Surrogate-model predictions

When a complex of Cd at a site normally held by Hf and one Sc atom in place of a host Hf atom at nearest-neighbour separation in monoclinic HfO2 is calculated with ML-HSE06 (remark: shallow levels aren't counted), the transition level above valence band (+1/0) is 0.34 eV.